# Estimates from a network trained on simulations for real and hypothetical materials (not simulated directly)

cesium thallium zinc fluoride Cs2TlZn2F7 (I4/mmm, no. 139) by ML-r²SCAN0, of the electrons alone, at long wavelengths => birefringence 0.009
silver gallium titanium oxide AgGaTi2O6 (C2/c, no. 15) by ML-HSE => birefringence 0.085
copper molybdenum oxide CuMo2O7 (R-3m, no. 166) by ML-r²SCAN and HSE06 => birefringence 0.118
AgGaSiTe4 (I-4, no. 82) by ML-HSE => birefringence 0.020
ordered Mg0.75Zn0.25Se (P2_1/c, no. 14) by ML-HSE => birefringence 0.022
Sr3Sc2Sn2TeO13 (P63mc) by ML-HSE => birefringence 0.059
MnGa2O3S (R-3c, no. 167) by ML-HSE => birefringence 0.027
thallium bismuth telluride TlBiTe2 (R-3m, no. 166) by ML-HSE => birefringence 0.096
Nb3Al5SnO14 (P1) by ML-HSE => birefringence 0.233
Ga2S3 (P21/c) by ML-r²SCAN and r²SCAN+rVV10 => birefringence 0.168
potassium lithium gallium oxide K2Li2Ga2O5 (Cmcm, no. 63) by ML-r²SCAN => birefringence 0.029
lead magnesium mercury sulfide PbMg18Hg17S36 (C2, no. 5) by ML-r²SCAN => birefringence 0.043
Sc2InSb3S10 (R3m, no. 160) by ML-r²SCAN and r²SCAN+rVV10 => birefringence 0.379
TbO(OLi) (P2_1/m, no. 11) by ML-r²SCAN => birefringence 0.061
KAgMoO4 (R-3) by ML-r²SCAN => birefringence 0.037
ordered Mg0.2Zn0.8Se (I-4, no. 82) by ML-r²SCAN and r²SCAN+rVV10 => birefringence 0.001